Values estimated by a neural network for real and hypothetical materials (not first-principles results).

ML-r2SCAN+rVV10 gives SnSi2N4(100) (Cmm2) an ionization potential (IP) of 6.10 eV.